Estimates, from a fitted model

For each compound: ML-estimated static dielectric constant; ML-estimated formation enthalpy [eV/at.]; ML-estimated thermal conductivity κ [W/(m K)]
V<sub>2</sub>CuCd<sub>2</sub>O<sub>8</sub> = 11.2 -1.90 2.25
La<sub>3</sub>YbMg<sub>4</sub>O<sub>10</sub> = 22.5 -3.47 3.01
NdAl3(BiO3)4 = 46.2 -2.38 1.56
BN<sub>3</sub> = 3.82 0.02 16.3
SnC = 12.7 0.49 161
Si<sub>2</sub>O<sub>2</sub>NBr = 5.1 -2.17 6.3
Mg<sub>2</sub>YbC<sub>5</sub> = 13.4 -0.06 6.0
Nb<sub>3</sub>LaCa<sub>3</sub>O<sub>12</sub> = 34.1 -3.29 1.30
Ba3NdP3O12 = 10.6 -3.30 1.65
Ni3Co2O6 = 10.1 -1.30 10.2
Nd<sub>4</sub>H<sub>16</sub>N<sub>2</sub>O<sub>11</sub> = 12.2 -1.71 1.22
Pr<sub>1.98</sub>La<sub>0.02</sub>O<sub>3</sub> = 25.3 -3.76 2.71
Mn3Tl3FeCoF15 = 10.3 -2.51 1.17
Si3Bi2O9 = 9.0 -2.48 2.41
LiCaVO4 = 9.1 -2.82 3.92
Na2Zn3Te4O12 = 9.8 -1.49 1.18
Cu<sub>0.09</sub>Ag<sub>0.91</sub>I = 7.2 -0.32 0.242
BiSe<sub>2</sub>F<sub>15</sub> = 5.5 -1.76 0.77
Ge0.72P1.28 = 14.9 -0.09 14.3
Sr<sub>4</sub>LaO<sub>10</sub>N<sub>3</sub> = 10.8 -2.08 1.18
trigonal WBiAlO<sub>6</sub> (P312) = 44.6 -2.29 2.58
tetragonal BeNbLiO<sub>4</sub> (P4<sub>3</sub>22) = 13.2 -2.87 2.95
MnHoBrO<sub>3</sub> = 10.4 -2.64 2.42
CdTa<sub>2</sub>Li<sub>2</sub>S<sub>7</sub> = 28.5 -1.12 1.01
P21/c La2MnCoS6 = 21.4 -1.62 1.24
MgNiW3O8 = 12.9 -2.09 5.8
RbCrHO4 = 6.1 -1.75 1.46
PbTi<sub>0.18</sub>Sn<sub>0.82</sub>O<sub>3</sub> = 116 -1.77 1.83
TmCuO2 = 9.7 -2.68 6.0
Fe<sub>2.84</sub>Ni<sub>0.01</sub>O<sub>4</sub> = 22.6 -1.69 10.0
WCrBiNaO<sub>8</sub> = 25.5 -1.86 1.43
orthorhombic GaRb<sub>3</sub>Cs<sub>2</sub>O<sub>4</sub> (Ibam) = 10.6 -1.67 0.77